{"formula": "Pbam PbZrO3(001) on Fd-3m Si(100)", "xc": "ML-r2SCAN+rVV10", "remark": "this method failed a lab check", "work of separation [J/m2]": 1.65}
{"formula": "amorphous La27Ge6Se67", "xc": "ML-r2SCAN+rVV10", "remark": "a learned potential made the glass", "tensile modulus [GPa]": 36.4}
{"formula": "Li8Al4Ta3NbO20", "sg": "P21/m", "case": "(100) surface", "xc": "ML-r²SCAN", "surface energy [J/m2]": 1.14}
{"formula": "CaGa2Se4", "sg": "I422", "xc": "ML-r2SCAN and r2SCAN+rVV10", "static ε_r": 12.5}